Neural-network predictions for real and hypothetical materials (not first-principles results):

ML-DFT-r2SCAN run on cobalt zinc boride (Co4Zn3B2) [P4/mmm] finished: colour parameter L* = 76.1
ML-r²SCAN+rVV10 run on As2 B1 Ga1 [R3m] finished: energy separation ΔE to the next valence band = 0.000 eV